Surrogate-model predictions.

Ca2Ir3Cu2B4 (Fmmm) by ML-DFT (r2SCAN) => wavelength of the dip in reflectivity 446 nm
Zr2Ni2InBi (I-42d) by ML-DFT (r2SCAN) => largest longitudinal piezoelectric charge coefficient 1 pC/N
monoclinic Sr4Cu2Au3 (C2/m) by ML-DFT (r2SCAN) (remark: probably metallic, and in good metals electrons carry most of the heat) => minimum phonon thermal conductivity 0.37 W m-1 K-1
orthorhombic Rb2GdF5 (Pnma), temperature: 300 K by ML-DFT (r2SCAN) => median lifetime of heat-carrying phonons 5 ps
rhombohedral CaBiAs (R3) by ML-r2SCAN+rVV10 => T_lum (film thickness 10 nm) 33 %
tetragonal K28AtI7Cl4O8 (I4/mmm) by ML-DFT (r2SCAN) => predicted min. direct gap 1.9 eV
triclinic Na3PaAlGa4AgSe12 (P-1) by ML-r2SCAN+rVV10 shifted to the HSE06 gap => direct optical absorption onset E_onset at 1 μm⁻¹ 2.4 eV
orthorhombic WCuIr2 (Ama2) by ML-DFT (r2SCAN) => reflectivity at 550 nm 58 %